Machine-learning estimates (not calculations)

compound & symmetry & case & functional & result \\
\hline
Gd3WO6(RhO3) & P63 & at 300 K & ML-r²SCAN & monoisotopic lattice thermal conductivity 3.4 W/m-K \\
NaSrP & P4/nmm, #129 & temperature: 300 & ML-r2SCAN+rVV10 & average lattice thermal conductivity κL at 300 K without isotope scattering (Boltzmann transport equation, r2SCAN) 2.44 W/m-K \\